Surrogate-model predictions

{"formula": "HfO2", "sg": "Pca21", "case": "Ag on Hf's site next to W on Hf's site", "xc": "surrogate HSE", "remark": "shallow levels aren't counted", "E(3-/4-) - E_VBM [eV]": 5.24}
{"formula": "sinoite (Si₂N₂O)", "case": "nearest-neighbor Fe(Si)–Oᵢ pair", "xc": "ML-HSE", "remark": "shallow levels aren't counted", "acceptor ionization energy (0/1-) [eV]": 1.64}
{"formula": "baddeleyite (ZrO₂)", "case": "nearest-neighbor Mg(Zr)–Crᵢ pair", "xc": "ML-HSE", "remark": "shallow levels aren't counted", "E_CBM - E(3+/1+) [eV]": 4.59}
{"formula": "wurtzite GaN", "sg": "P63mc", "case": "interstitial Co next to interstitial vanadium (V, which isn't a vacancy)", "xc": "ML-HSE", "association energy ((Coᵢ-vanadiumᵢ)[4+] formed from Coᵢ[2+] + vanadiumᵢ[2+], positive if bound) [eV]": -1.08}
{"formula": "Ge-I", "case": "nearest-neighbor Sn(Ge)–Cuᵢ pair", "xc": "ML-estimated HSE", "association energy (E_F = E_v + E_g/2, positive if bound) [eV]": 0}
{"formula": "zinc blende ZnSe", "sg": "No. 216", "case": "nearest-neighbor F(Se)–Si(Zn) pair", "xc": "ML-predicted HSE", "association energy (E_F = E_v + E_g/2, positive if bound) [eV]": -0.25}
{"formula": "A-La₂O₃", "case": "nearest-neighbor Na(La)–Zr(La) pair", "xc": "estimated HSE", "association energy (neutral pair from neutral constituents, positive if bound) [eV]": 3.99}
{"formula": "4H-SiC", "sg": "P63mc", "case": "Fe on Si's site next to Ga on C's site", "xc": "estimated HSE", "association energy ((Fe(Si)-Ga(C))[1-] formed from Fe(Si)[0] + Ga(C)[1-], positive if bound) [eV]": 1}
{"formula": "monoclinic HfZrO₄", "sg": "No. 7", "case": "nearest-neighbor Ca(Zr)–Cu(Hf) pair, chemically ordered alloy", "xc": "surrogate HSE", "association energy ((Ca(Zr)-Cu(Hf))[0] formed from Ca(Zr)[0] + Cu(Hf)[0], positive if bound) [eV]": 1.19}
{"formula": "Sc2O3", "sg": "Ia-3", "case": "Ca migration by the interstitial mechanism, bixbyite, charge +2", "xc": "surrogate HSE", "migration barrier [eV]": 1.81}
{"formula": "rhombohedral LaAlO₃", "sg": "No. 167", "case": "diffusion of interstitial hydrogen, rhombohedral, 1- charge state", "xc": "ML-HSE", "migration barrier [eV]": 0.89}
{"formula": "α-Al₂O₃", "case": "nearest-neighbor Niᵢ–Oᵢ pair", "xc": "estimated HSE", "remark": "shallow levels aren't counted", "acceptor ionization energy (0/1-) [eV]": 4.17}